Estimates, from a fitted model

For each compound: ML-estimated atomic volume Ω [Å³]; ML-estimated ΔH_f [eV per atom]; ML-estimated Debye temperature [kelvin]; ML-estimated highest phonon frequency [wavenumbers]; ML-estimated thermal conductivity λ [W/(m K)]
Sr2Fe2SiB2O10 11.44 -2.70 490 1300 3.23
Na3V3P4H2O17 10.85 -2.44 520 1800 3.63
Li5GaSiPtSe7 20.8 -1.00 240 480 1.29
Rb2Zn3V4H4S12 (space group P2_1/c) 20.0 -0.93 250 1200 1.55
H2Mg2C6S6N6O3 18.36 -0.27 240 3100 2.88
AuHCl (space group R-3m) 19.01 -0.22 120 1900 1.56
Na5LaMo4O16 (space group I4_1/a) 14.60 -2.33 350 900 1.70
Sr3Li2Ga4F20 13.01 -3.40 350 630 1.69
Sr2As6O11 16.14 -1.86 290 830 2.13
ErAu2Ge 19.02 -0.66 180 170 14.9
Hg2S 24.1 -0.14 110 290 0.85
Fe6Sb5 17.11 -0.06 300 270 4.24
K2Mg2O12Se3 (space group P2_13) 14.22 -1.66 370 970 1.99
K3V2Br9 30.5 -1.53 140 280 0.73
CsFe3(SO3)2F6 (space group P-3m1) 14.80 -2.10 320 1100 1.61
NdBr0.6N0.4O10SH6 11.28 -1.38 320 3000 1.06
SnIn 27.0 -0.03 140 110 48.0
Ho3FeB7 11.27 -0.66 610 850 7.7
Ce2Ir5P 17.23 -0.85 210 350 2.90
WN3 12.12 0.03 360 1200 18.4
KNa4SnAs3 26.8 -0.53 230 240 1.01
RbCdSiAs2 26.8 -0.40 200 420 1.32
Rb2SnP2O7 16.82 -2.37 270 1100 1.17
Cd6Ag3Bi4AsO16 15.23 -1.16 250 690 1.03
Pr3Sn4Pd4 22.5 -0.94 230 180 7.5
La3C4Cl 18.66 -0.83 340 1200 8.0
Pr3Ge2S8I 24.5 -1.52 250 420 0.86
Si6H13Br2NO5 13.96 -0.94 260 2700 1.68
CaSe4Rh6 16.76 -0.52 280 290 3.47
Sr3SbO8 13.97 -2.11 390 780 1.43
Bi2AgSe3Br 26.7 -0.39 160 180 0.367
CeF4O6Si8 (space group C2/c) 16.23 -2.49 390 1000 3.89